Estimated by a model fitted to DFT

According to ML-predicted r²SCAN+rVV10, Co2MnAl(100) [Fm-3m]/HfSi2(010) [Cmcm] has an interfacial work of separation of 4.4 J m⁻². At the ML-predicted r²SCAN+rVV10 level, Fm-3m Co2FeAl(110) on Pm-3m MgAu(111) shows an interfacial work of separation of 2.64 J m⁻². At the ML-predicted r²SCAN+rVV10 level, Hf(10-11) [P63/mmc]/RhSi(111) [P213] shows an interfacial work of separation of 4.9 J m⁻². According to ML-predicted r²SCAN+rVV10, Hf(10-11) [P63/mmc]/Fe4N(110) [Pm-3m] has an interfacial work of separation of 3.99 J m⁻².